Surrogate-model predictions

According to estimated HSE06, substitutional Mg on the Mo site with Cl at an interstitial site as its nearest neighbour in 2H-MoS2 in P63/mmc has a binding energy (positive if they attract) (Fermi level at mid-gap) of 1.78 eV.
According to ML-predicted HSE06, As on In's site next to a vacancy of In in zinc-blende InP has an energy gain upon As_In(+2) + v_In(-1) → As_In–v_In(+1) of 1.01 eV.
According to estimated HSE06, the H_i defect and the C_Zr substitutional defect side by side in m-ZrO2 has a complex binding energy for total charge -5 of 1.22 eV.
At the surrogate HSE06 level, Hf occupying one Al site as a nearest neighbour of one Y atom in place of a host Al atom in α-Al2O3 shows a binding energy (positive if they attract) (Hf_Al(-1) + Y_Al(0) → Hf_Al–Y_Al(-1)) of 0.87 eV.
According to ML-HSE06, Lu replacing a Ga atom paired with a vacant Ga site in zinc-blende GaP in F-43m has a binding energy of the pair in charge state 0 of 0.36 eV.
According to surrogate HSE06, a nearest-neighbor pair of interstitial Sb and a F atom at an interstitial site in zinc-blende GaSb has a fixed-charge binding energy for F_i(-1) + Sb_i(0) → F_i–Sb_i(-1) of 0.38 eV.
According to ML-estimated HSE06, a complex of Al on the Si sublattice and Li on the Si sublattice at nearest-neighbour separation in α-quartz SiO2 in P3221 has a binding energy, neutral complex from neutral partners of 2.19 eV.
At the ML-estimated HSE06 level, Hf on Cd's site next to Hf on Cd's site in zinc-blende CdTe in F-43m shows a binding energy for all-neutral constituents of 0.24 eV.
According to ML-estimated HSE06, the nearest-neighbour configuration of one Hf atom in place of a host Zr atom and the O vacancy in HfZrO4 in Pc (an ordered alloy) has a binding energy of the pair in charge state +2 of 0.09 eV.
At the estimated HSE06 level, S on O's site next to Si on In's site in bixbyite In2O3 in Ia-3 shows a defect-pair binding energy for S_O(+6) + Si_In(+1) → S_O–Si_In(+7) of -0.03 eV.
According to ML-predicted HSE06, a single In atom replacing Ga directly beside the Sc_Ga substitutional defect in beta-Ga2O3 in C2/m has a charge-neutral pair binding energy of 0.01 eV.
According to ML-HSE06, the nearest-neighbour configuration of the Nb-on-W substitution and an interstitial Mn atom in 2H-WSe2 has a binding energy (positive if they attract) (Nb_W(-1) + Mn_i(+2) → Nb_W–Mn_i(+1)) of 0.96 eV.